Machine-learning estimates, not calculations

surrogate HSE06 gives a single Li interstitial adjacent to Al on the Mo sublattice in 2H-MoS2 a reaction energy gain for Al_Mo(-1) + Li_i(+1) → Al_Mo–Li_i(0) of 0.56 eV.

surrogate HSE06 predicts that the Sn_Zr-Ta_Zr pair in m-ZrO2 has a binding energy (positive if they attract) (Sn_Zr(-2) + Ta_Zr(+1) → Sn_Zr–Ta_Zr(-1)) of 0.47 eV.

estimated HSE06 gives the Cu-on-Al substitution and substitutional Ba on the Al site on neighbouring sites in sapphire (Al2O3) a pair binding energy for a Fermi level at the conduction band's bottom of -0.42 eV.

surrogate HSE06 predicts that a V_Ce vacancy beside selenium on the oxygen site in ceria (CeO2) in Fm-3m has a charge-conserving binding energy for Se_O(+2) + v_Ce(-2) → Se_O–v_Ce(0) of 4.46 eV.

surrogate HSE06 predicts that interstitial C next to interstitial Mn in cubic diamond (C) has an association energy for C_i(0) + Mn_i(+2) → C_i–Mn_i(+2) of 3.57 eV.

ML-predicted HSE06 predicts that substitutional Ag on the Zn sublattice next to Mo substituting for Zn in zinc-blende ZnS in F-43m has a complex binding energy for total charge -1 of 0.15 eV.

estimated HSE06 predicts that a complex of F on the As site and a Sr atom occupying a Ga site in zinc-blende GaAs in F-43m has a charge-conserving binding energy for F_As(0) + Sr_Ga(-1) → F_As–Sr_Ga(-1) of 1.6 eV.

surrogate HSE06 gives the Be_Ga-Sc_In pair in In0.5Ga0.5As, with In and Ga in alternate (001) planes (the real alloy is mostly random) a binding energy (positive if they attract) (Fermi level at the valence band's top) of -0.04 eV.

ML-predicted HSE06 predicts that C on N's site next to Sn on Si's site in beta-Si3N4 has a binding energy at E_F = the conduction band's bottom of -1.09 eV.

ML-HSE06 gives the 1NN complex of the Li-on-Mg substitution with F at an interstitial site in MgO in Fm-3m a complex binding energy for total charge -2 of -0.2 eV.

ML-predicted HSE06 predicts that the C-on-O substitution paired with a single Mn interstitial at nearest-neighbour distance in A-La2O3 has a binding energy in the neutral charge state of 1.98 eV.

ML-predicted HSE06 predicts that the Lu_Hf-O_i complex in monoclinic HfO2 has a complex binding energy for total charge +1 of 0.91 eV.

ML-predicted HSE06 predicts that Sc in place of one Ga atom paired with interstitial F in β-Ga2O3 has a binding energy at E_F = the conduction band's bottom of 0.59 eV.

ML-estimated HSE06 predicts that the C_P-C_i pair in zinc-blende InP has a binding energy for C_P(-1) + C_i(+2) → C_P–C_i(+1) of 2.29 eV.

estimated HSE06 predicts that the nearest-neighbour pair of one In atom in place of a host Cd atom and the F_i defect in zinc-blende CdTe in F-43m has a complex binding energy with E_F at the conduction band's bottom of 0.43 eV.

ML-predicted HSE06 gives the S_Si-Fe_i pair in diamond cubic Si in Fd-3m a binding energy (Fermi level at mid-gap) of 0.57 eV.